Rough figures, taken from calculations and perturbed at random.

Approximate DFT-HSE06 puts the metastable transition level above valence band (-2/-3) for interstitial N in monoclinic HfO2 (P21/c) (remark: N_i(-3) can rearrange into a lower defect; the host may rearrange around N_i(-3); N_i can rearrange into a lower defect) at 2.8 eV.
Checked the approximate DFT-HSE06 partition energy (inside Al0.5Ga0.5As less inside GaAs) for In in place of Al or Ga at the interface of Al0.5Ga0.5As on GaAs(001) (1.56×10¹⁴ per cm²) and got about -0.12 eV.
For N on O's site next to Zr on In's site in bixbyite In2O3 (Ia-3), the approximate DFT-HSE06 transition level above valence band (+2/0) is 1.3 eV.
The predicted transition level above valence band (+6/+5) for carbon at the oxygen position complexed with tungsten at the indium position in cubic diindium trioxide (remark: C_O–W_In(+6) has rearranged away from the named sites; the host may rearrange around C_O–W_In(+6); C_O–W_In(+6) may not be converged; C_O–W_In(+5) has rearranged away from the named sites; the host may rearrange around C_O–W_In(+5); C_O–W_In(+5) may not be converged; a level of C_O–W_In may be missing), using approximate DFT-r2SCAN, is about 0.08 eV.
The approximate DFT-HSE06 data give the metastable transition level above valence band (-2/-3) for strontium at the hafnium position complexed with copper at an interstitial site in baddeleyite-type hafnium(IV) oxide (remark: the host may rearrange around Sr_Hf–Cu_i(-3)) as 4.87 eV.
The approximate DFT-HSE06 functional places the metastable transition level below conduction band (+1/0) for silicon at the gallium position complexed with the oxygen self-interstitial in β-gallium sesquioxide at about 0.37 eV.
Based on approximate DFT-r2SCAN, the segregation energy (from the interior of Si) for the GaP/Si(001) heterojunction with Al replacing an interfacial Si atom (1.69×10¹⁴ atoms/cm²) is estimated at -1.09 eV.
The approximate DFT-HSE06 transition level above valence band (+2/0) for fluorine at the oxygen position complexed with gallium at the tin position in α-tin(II) oxide is 0.11 eV.
Approximate HSE06 + spin-orbit coupling puts the hole barrier from the first layer into the second for the junction between Mg0.8125Hg0.1875S and Cd0.6875Zn0.3125S grown on GaAs(001) at -0.36 eV.
Within approximate r²SCAN with hybrid band edges, the electron barrier for a gallium arsenide channel with an a-P2Zr2O9 dielectric (remark: a learned potential made the glass; this method failed its lab check) comes to 2.76 eV.
We report the approximate DFT-HSE06 binding energy (positive if they attract) (between neutral defects) for nitrogen at the oxygen position complexed with tin at the indium position in InGaZnO4 (indium gallium zinc oxide) (P2/m, #10, ordered alloy) as 1.46 eV.
For the electron barrier for Fm-3m TaN(100) on P63/mmc Zr2N2S(0001) (remark: this method failed a lab check: a barrier's change between two metals on one substrate), the approximate r²SCAN+rVV10 with HSE06 band edges value is -0.24 eV.
System: S substituting for As or P at the In0.5Al0.5As/InP(001) interface (0.72×10¹⁴ atoms/cm²); functional: approximate DFT-r2SCAN; segregation energy (from the interior of In0.5Al0.5As): -0.09 eV.
The approximate PBE0 prediction for the transition level above valence band (0/-1) of tantalum at the hafnium position complexed with hydrogen at an interstitial site in ordered Hf0.5Zr0.5O2 (Pc, #7, ordered alloy) is 4.70 eV.
At the approximate DFT-r2SCAN level, the energy relative to the main interface site (in place of Si, in the sixth atomic layer of Si) for substitutional Tl on Ge or Si sites at the Ge/Si(111) interface (1.95×10¹⁴ atoms/cm²) is 0.37 eV.
Estimated binding energy (positive if they attract) (Fermi level at mid-gap) for cadmium at the indium position complexed with cadmium at the indium position in InP (indium monophosphide) (approximate DFT-HSE06): -0.2 eV.
